{"formula": "beryllium ferrite", "sg": "Pnma", "xc": "ML-r2SCAN+U", "valence-band hole effective mass [m₀]": 2.79}
{"formula": "RaPb₂BrF₅", "sg": "P4/nmm", "xc": "ML-r2SCAN", "valence-band hole effective mass [m₀]": 1.75}